Calculated results with some random noise added

| formula | system | theory | remark | transition level above valence band (-1/-3) [eV] |
|---|---|---|---|---|
| monoclinic HfO2 | Ti–N defect pair (Ti_Hf–N_i) | approximate HSE06 hybrid DFT | Ti_Hf–N_i(-3) can rearrange into a lower defect; Ti_Hf–N_i can rearrange into a lower defect | 3.25 |